Surrogate-model predictions

estimated r²SCAN+rVV10 gives hexagonal LaGa2(10-11) on a trigonal SrMg2As2(0001) substrate (remark: this method failed a lab check: work of separation) a work per unit area to separate the interface into two free surfaces of 1.13 J/m2.
estimated r²SCAN+rVV10 gives Pnma SrIn2O4(001) on F-43m CdTe(100) a work per unit area to separate the interface into two free surfaces of 0.66 J/m2.